Machine-learning estimates, not calculations

Calculations on tetragonal Mo2N(001) with a tetragonal Ta2Se(001) overlayer with surrogate r²SCAN+rVV10 yield a W_sep of 1.1 J m-2.
Calculations on rhombohedral Bi2Se3(0001) with a cubic YAg(100) overlayer with surrogate r²SCAN+rVV10 (remark: this method failed a lab check: work of separation) yield a W_sep of 3.3 J m-2.